At the ML-r2SCAN meta-GGA level, Sc3AgC (Imma) shows an estimated VBM–CBM gap of 0.0 eV.
At the ML-r2SCAN meta-GGA level, Sc2Pd5Sn (Pbam) shows an estimated VBM–CBM gap of 0.0 eV.
According to ML-DFT (PBEsol), Rb2GeBr4 (P42/m) has an estimated VBM–CBM gap of 2.8 eV.
At the ML-r2SCAN meta-GGA level, Ca3Au4P3 (P4/mmm) shows an estimated VBM–CBM gap of 0.0 eV.